Estimates, from a fitted model

For each compound: ML-estimated band gap energy [eV]; ML-estimated Debye temperature θ_D [K]; ML-estimated shear modulus [gigapascals]; ML-estimated static permittivity; ML-estimated heat of formation [eV/atom]
Y₁.₆Sc₀.₄SO₂ 4.35 460 66 14.1 -3.63
Li₂Co₃I₈ 2.43 130 7.4 7.3 -0.61
K₂TiAg₂S₄ 2.29 220 15 9.5 -1.09
Cs₂ZnSe₂ 3.50 140 8 8.0 -1.26
HgPd₂I₄ 1.63 100 8 11.0 -0.34
In₀.₉Ga₀.₁P 1.48 310 35 12.4 -0.36
Fe1.95Bi0.05O3 (R-3c) 2.13 570 79 24.0 -1.70
cubic CsCr₀.₃TaW₀.₇O₆ (No. 227) 3.06 310 48 28.9 -2.57